# A fitted model's guesses for real and hypothetical materials

| Crystal | Space group | System | Functional | Barrier height for migration [eV] |
|---|---|---|---|---|
| GaAlAs2 | #160 | Al_i diffusion, ion charge: 3, path: the easiest | ML-r2SCAN+rVV10 on a learned potential's paths | 0.96 |
| Ac3Pa3Au2N6O6 | P2/m | O migration by the vacancy mechanism, charge: -2, path: the easiest | ML-HSE06 on a learned potential's paths | 1.10 |
| SrZrGeO5 | #35 | Sr vacancy (Vac_Sr) diffusion, ion charge: 2, path: the easiest | ML-r2SCAN on a learned potential's paths | 2.37 |
| divanadium nitride | #60 | vanadium vacancy (Va_V) diffusion, path: the easiest | ML-r2SCAN on a learned potential's paths | 1.93 |
| Ba4SnS5 | #8 | Ba vacancy (Vac_Ba) diffusion, ion charge: 3, path: the easiest | ML-HSE06 on a learned potential's paths | 1.03 |
| Sn2ZrTiO6 | I4mm | Sn migration by the vacancy mechanism, charge: 2, path: the easiest | ML-r2SCAN on a learned potential's paths | 1.67 |
| Cs2WVS4 | #70 | Cs vacancy (Va_Cs) diffusion, ion charge: 1, path: the easiest | ML-HSE06 on a learned potential's paths | 0.47 |
| Lu2VO5 | Pnma | O migration by the interstitial mechanism, charge: -2, path: the easiest | ML-r2SCAN+U on a learned potential's paths | 0.55 |
| AgSc2O2(PO4) | #4 | Sc vacancy (Vac_Sc) diffusion, ion charge: 2, path: the easiest | ML-HSE06 on a learned potential's paths | 1.83 |
| cesium tungstate | #139 | O_i diffusion, path: the easiest | ML-r2SCAN on a learned potential's paths | 0.95 |
| AgMnFeF6 | #150 | Ag_i diffusion, ion charge: 1, path: the easiest | ML-HSE06 on a learned potential's paths | 0.07 |
| BaLaCd2O6 | P4/mmm | O migration by the vacancy mechanism, path: the easiest | ML-r2SCAN+U on a learned potential's paths | 0.73 |
| RaV4O6 | P4/mmm | O migration by the vacancy mechanism, path: the easiest | ML-r2SCAN on a learned potential's paths | 1.75 |
| Y2Zr2GaIr3W | #31 | W_i diffusion, path: the easiest | ML-r2SCAN on a learned potential's paths | 0.97 |
| thorium mononitride | #225 | N vacancy (Vac_N) diffusion, path: the easiest | ML-r2SCAN on a learned potential's paths | 2.57 |
| lanthanum monoselenide | #225 | Se_i diffusion, path: the easiest | ML-r2SCAN on a learned potential's paths | 0.44 |
| K18Hf3V3P16 | P63mc | K migration by the interstitial mechanism, charge: 3, path: the easiest | ML-r2SCAN+rVV10 on a learned potential's paths | 0.40 |
| neodymium oxide | #206 | O vacancy (Vac_O) diffusion, ion charge: -2, path: the easiest | ML-HSE06 on a learned potential's paths | 0.85 |
| ZnB9Cu | #166 | Zn vacancy (Vac_Zn) diffusion, ion charge: 2, path: the easiest | ML-r2SCAN on a learned potential's paths | 0.69 |
| Li12La4As7P | Pbcn | La migration by the vacancy mechanism, charge: 1, path: the easiest | ML-r2SCAN+rVV10 on a learned potential's paths | 1.83 |
| Y4ScCu5 | P4/mmm | Y migration by the vacancy mechanism, path: the easiest | ML-r2SCAN on a learned potential's paths | 0.66 |
| K2Pd(CN)4 | P21/c | N migration by the vacancy mechanism, charge: -3, path: the easiest | ML-r2SCAN on a learned potential's paths | 0.69 |
| beryllium selenide | #216 | Se_i diffusion, path: the easiest | ML-r2SCAN+rVV10 on a learned potential's paths | 0.28 |
| Sr2Ga2Te5 | #9 | Ga_i diffusion, ion charge: 2, path: the easiest | ML-HSE06 on a learned potential's paths | 0.59 |
| manganese monoboride | #63 | B vacancy (Vac_B) diffusion, path: the easiest | ML-r2SCAN on a learned potential's paths | 0.97 |
| NiAg | #123 | Ni_i diffusion, path: the easiest | ML-r2SCAN on a learned potential's paths | 0.35 |
| GdAl6W4N15 | #1 | Gd vacancy (Vac_Gd) diffusion, ion charge: 2, path: the easiest | ML-r2SCAN on a learned potential's paths | 2.86 |
| AlPO4 | P42/mnm | Al migration by the interstitial mechanism, charge: 2, path: the easiest | ML-r2SCAN on a learned potential's paths | 1.09 |
| PaFeSb | #216 | Pa vacancy (Vac_Pa) diffusion, ion charge: 2, path: the easiest | ML-r2SCAN+rVV10 on a learned potential's paths | 1.90 |
| calcium orthostannate | #64 | O vacancy (Vac_O) diffusion, ion charge: -2, path: the easiest | ML-r2SCAN on a learned potential's paths | 0.56 |
| Th3C4Sb | I-42m | Sb migration by the interstitial mechanism, path: the easiest | ML-r2SCAN on a learned potential's paths | 0.68 |
| CaGa2SnN4 | #91 | N vacancy (Vac_N) diffusion, ion charge: -3, path: the easiest | ML-HSE06 on a learned potential's paths | 1.25 |